Predictions of a model fitted to DFT for known or invented materials:

W6Mg3Rb2O16 (P-3m1); ML-r2SCAN; shear elastic modulus: 57 GPa
Mo (Im-3m), Sb at infinite dilution; ML-r2SCAN; E_sol relative to the pure solute element: 0.73 eV
Sn2CdMgP4 (I-4), (100) surface plane; ML-r2SCAN; ionization potential (IP): 5.27 eV
amorphous Mg0.6Hf0.4O0.85N0.37/GaN; ML-r2SCAN with hybrid band edges (remark: a learned potential made the glass; this method failed a lab check); ΔEc (Mg0.6Hf0.4O0.85N0.37 relative to GaN): 0.96 eV
BaO2·8H2O (C2/c); ML-r2SCAN; static dielectric constant κ: 6.9
Ti7MnOs8O24 (Cm); ML-r2SCAN+U (remark: without LO-TO splitting); highest Γ-point phonon frequency: 731 1/cm
NaCaIrH6 (F-43m); ML-r2SCAN; static dielectric constant κ: 8.2
PrY7Sn4S4 (Pna21); ML-r2SCAN; formation energy: -1.56 eV/atom